Surrogate-model predictions for known or invented materials

Crystal  Space group  Case  Theory  Remark  Result
RuSb on ZnS(001)  -  -  ML-r2SCAN with HSE06 band edges  this method failed a lab check  n-type barrier height 1.76 eV
silver beryllium indium selenide AgBeInSe$_{3}$  Cm  at 300 K  ML-r2SCAN+rVV10  -  lattice thermal conductivity without isotope scattering 1.93 W/m·K
amorphous Sn63S27Zn10 oxide  -  -  ML-r2SCAN+rVV10  a learned potential made the glass  modulus of elasticity 85 GPa
Fe$_{0.37}$Sr$_{0.28}$Nb$_{0.14}$P$_{0.21}$ metallic glass  -  -  ML-r2SCAN meta-GGA  a learned potential made the glass  formation energy per atom -0.23 eV per atom
TaP(001)/ZrOS(110) junction  -  -  ML-r2SCAN+rVV10  this method failed a lab check  interface separation energy 2.58 J/m²
calcium lanthanum tin sulfide CaLaSnS$_{3}$  Cmcm  -  ML-HSE06 hybrid DFT  -  estimated band gap E$_{g}$ 0.00 eV
strontium hafnium phosphide Sr$_{4}$HfP$_{4}$  P$\bar{4}$3n  temperature: 300  ML-r2SCAN+rVV10  -  average lattice thermal conductivity κ$_{L}$ at 300 K without isotope scattering (Boltzmann transport equation, r2SCAN) 2.69 W/m·K
Al0.0625Ga0.9375N/In0.0625Al0.25Ga0.6875N on ZnO(0001)  -  -  ML-HSE06+SOC  this method failed a lab check  barrier height for holes going from Al$_{0.0625}$Ga$_{0.9375}$N to In$_{0.0625}$Al$_{0.25}$Ga$_{0.6875}$N 0.07 eV